Machine-learning estimates, not calculations

crystal, symmetry, case, theory, remark, result
Al2O3, C2/m, "+1 state of N interstitial, θ-phase", estimated r2SCAN, -, kinetic barrier to long-range diffusion 1.56 eV
HfO2, P21/c, "Br on interstitial sites in the +3 charge state, monoclinic", ML-estimated r2SCAN, -, energy barrier for diffusion (excluding formation) 2.43 eV
zinc-blende GaAs, -, nearest-neighbour configuration of F on the As sublattice and the B-on-Ga substitution, ML-HSE06, shallow levels aren't counted, ε(0/-2) − E_V 1.31 eV
MgO, -, "Mg-site Re with an adjacent Mg vacancy, q = -1, rock-salt", estimated r2SCAN, -, energy barrier for diffusion (excluding formation) 2.96 eV